{"formula": "YMg5Ag3Ge2Au15", "sg": "P-3m1", "xc": "ML-r2SCAN", "modulus of rigidity [GPa]": 21.7}
{"formula": "Ca₂ZrSe₄", "sg": "P4/mmm, tetragonal", "xc": "ML-r2SCAN+rVV10", "hole effective mass m_h* [m_e]": 0.61}
{"formula": "I4/mmm Mn₃Ga(001)/Ibam Sr₂ZnP₂(110) interface", "xc": "ML-r2SCAN+rVV10 with HSE06 band edges", "remark": "this method failed a lab check", "E_c − E_F at the interface [eV]": 0.56}
{"formula": "Cu₄MnSe₄", "sg": "I4̄2m, tetragonal", "xc": "ML-r2SCAN", "modulus of rigidity [GPa]": 23.4}